Within ML-HSE06 on a learned potential's paths, V_O migration in Zr3O5(O2) (space group Immm) (ion charge: 1, path: the easiest) is found to have an Em of 0.67 eV. Within ML-r²SCAN+rVV10 on a learned potential's paths, V_Bi migration in bismuth(III) selenide (space group R-3m) (ion charge: 3, path: the easiest) is found to have an Em of 1.29 eV. Within ML-r²SCAN+U on a learned potential's paths, V_O migration in Th2Sc2O7 (space group Fd-3m) (ion charge: -2, path: the easiest) is found to have an Em of 0.58 eV. Within ML-r²SCAN on a learned potential's paths, V_Fe migration in Fe6Sn5 (space group C2/c) (path: the easiest) is found to have an Em of 1.22 eV. V_Mg migration in MgZn2Sb6N8O4 (space group Cmm2) (ion charge: 2, path: the easiest) was studied in ML-HSE06 on a learned potential's paths, where its Em equals 2.66 eV. F migration by the vacancy mechanism in Li3LaF6 (space group P21/m) (charge: -1, path: the easiest) was studied in ML-r²SCAN on a learned potential's paths, where its Em equals 0.24 eV. Within ML-r²SCAN+U on a learned potential's paths, Mo migration by the vacancy mechanism in In3MoO7 (space group P21) (charge: 2, path: the easiest) is found to have an Em of 2.35 eV. O hopping between interstitial positions in MgRa7O8 (space group P3m1) (path: the easiest) was studied in ML-r²SCAN on a learned potential's paths, where its Em equals 1.00 eV. Within ML-r²SCAN+rVV10 on a learned potential's paths, V_La migration in La3GaSb4 (space group C2/m) (ion charge: 3, path: the easiest) is found to have an Em of 1.56 eV. S migration by the vacancy mechanism in CoLaS3 (space group R3c) (charge: -2, path: the easiest) was studied in ML-HSE06 on a learned potential's paths, where its Em equals 0.77 eV. Within ML-HSE06 on a learned potential's paths, C migration by the interstitial mechanism in RaC2O4·H2O (space group C2/m) (charge: 2, path: the easiest) is found to have an Em of 0.69 eV. V_Zn migration in zinc bromide (space group Pnma) (ion charge: 2, path: the easiest) was studied in ML-r²SCAN+rVV10 on a learned potential's paths, where its Em equals 0.62 eV. V_As migration in Rb3Au3As2 (space group R-3m) (path: the easiest) was studied in ML-HSE06 on a learned potential's paths, where its Em equals 1.40 eV. V_Ba migration in Ba2InAlO5 (space group P6_3/mmc) (ion charge: 2, path: the easiest) was studied in ML-r²SCAN on a learned potential's paths, where its Em equals 1.70 eV. V_Sn migration in SnP2 (space group P4_32_12) (ion charge: 2, path: the easiest) was studied in ML-r²SCAN on a learned potential's paths, where its Em equals 0.83 eV. V_Al migration in ordered AlSb0.75P0.25 (space group P-43m) (ion charge: 3, path: the easiest) was studied in ML-HSE06 on a learned potential's paths, where its Em equals 1.57 eV.